Properties predicted by machine learning for known or invented materials.

formula & symmetry & functional & largest gap in the phonon spectrum [cm-1] \\
\hline
Tl$_{2}$HgS$_{2}$ & I4/mmm, #139 & ML-r2SCAN+rVV10 & 71 \\
Lu(OH)$_{2}$F & P2$_{1}$/m, #11 & ML-r2SCAN+rVV10 & 2645 \\
TiTa & P321 & ML-r2SCAN meta-GGA & 3 \\
C$_{5}$H$_{5}$N$_{5}$O$_{2}$ & P-1, #2 & ML-r2SCAN meta-GGA & 1247 \\
ScFe$_{6}$Sn$_{6}$ & P6/mmm, #191 & ML-r2SCAN meta-GGA & 0 \\
TbB$_{3}$MoIr$_{2}$ & P-3m1, #164 & ML-r2SCAN meta-GGA & 144 \\
Bi$_{2}$MnTiO$_{6}$ & P2$_{1}$/c, #14 & ML-r2SCAN+U & 24 \\
B$_{18}$H$_{20}$CuN$_{4}$O$_{6}$ & P-1, #2 & ML-r2SCAN+rVV10 & 1195 \\
Ga8BiPd7 & F-43m & ML-r2SCAN meta-GGA & 6 \\
BaMn(PO$_{4}$)$_{2}$ & C2/m, #12 & ML-r2SCAN+U & 206 \\
BaVO$_{3}$Cl & Pnma, #62 & ML-r2SCAN meta-GGA & 165 \\
CaIn$_{2}$SiO$_{6}$ & R3, #146 & ML-r2SCAN meta-GGA & 31 \\
CaZnMg$_{14}$O$_{16}$ & Pmmm, #47 & ML-r2SCAN meta-GGA & 9 \\
Al$_{2}$Fe & I4/mcm, #140 & ML-r2SCAN meta-GGA & 2 \\
Co$_{2}$SnS$_{4}$ & Fd-3m, #227 & ML-r2SCAN meta-GGA & 14 \\
Gd$_{2}$O$_{2}$Se & P-3m1, #164 & ML-r2SCAN meta-GGA & 41 \\
ordered Ba$_{0.25}$Ca$_{0.75}$Se & Cmmm, #65 & ML-r2SCAN meta-GGA & 0 \\
C$_{14}$H$_{10}$N$_{4}$ & P-1, #2 & ML-r2SCAN+rVV10 & 1348 \\
FrY(BH$_{4}$)$_{4}$ & I4$_{1}$/a, #88 & ML-r2SCAN meta-GGA & 1098 \\
NaGaW2O8 & C2/c & ML-r2SCAN meta-GGA & 121 \\
CoVO3 & P-31m & ML-r2SCAN meta-GGA & 1 \\
Cs$_{2}$RbFe(CN)$_{6}$ & P2$_{1}$/c, #14 & ML-r2SCAN meta-GGA & 1610 \\
SrNiP$_{2}$O$_{7}$ & P-1, #2 & ML-r2SCAN+U & 161 \\
NpMn$_{6}$VN$_{4}$ & P6, #168 & ML-r2SCAN meta-GGA & 101 \\